Machine-learning estimates, not calculations

## InGaZnO4 (P2/m), missing Ga atom beside Sr at a Ga site, an ordered alloy
surrogate HSE06 results
remark: shallow levels aren't counted
ε(0/-1) above the valence band maximum: 1.43 eV

## wurtzite ZnO (P63mc), Cu interstitial in the first coordination shell of La at a site normally held by Zn
surrogate HSE06 results
remark: shallow levels aren't counted
transition level above valence band (+3/+2): 0.34 eV

## polar orthorhombic HfO2, Be_i-Na_i complex
ML-HSE06 results
remark: shallow levels aren't counted
-1/-3 ionization level above the VBM: 5.85 eV

## ZB GaAs, vacancy of Ga next to interstitial Co
surrogate HSE06 results
remark: shallow levels aren't counted
position of the -1/-2 level above the VBM: 0.37 eV

## cubic InP (F-43m), Hf on In's site next to a vacancy of P
ML-predicted HSE06 results
remark: shallow levels aren't counted
transition level above valence band (+2/0): 0.73 eV

## rutile SnO2, P_Sn-Cu_i pair
estimated HSE06 results
remark: shallow levels aren't counted
transition level above valence band (+2/0): 2.78 eV

## Hf0.5Zr0.5O2 in hafnia's polar orthorhombic form, with Hf and Zr in alternate (001) planes, 1NN complex of Ga at a site normally held by Hf with substitutional Be on the Zr site
ML-predicted HSE06 results
remark: shallow levels aren't counted
location of ε(0/-1) above the valence band edge: 1.12 eV

## hafnon, HfSiO4, Be on Si's site next to P on O's site
estimated HSE06 results
remark: shallow levels aren't counted
thermodynamic +5/+3 level above the valence band: 1.65 eV